Output of a DFT surrogate for possibly hypothetical materials (not first-principles results).

ML-HSE06 with spin–orbit coupling run on In0.6875Ga0.3125As0.4375P0.5625–AlSb0.4375As0.5625 heterointerface grown on InP(001) (remark: this method failed a lab check) finished: Ec(AlAs0.5625Sb0.4375) - Ec(In0.6875Ga0.3125As0.4375P0.5625) = 0.69 eV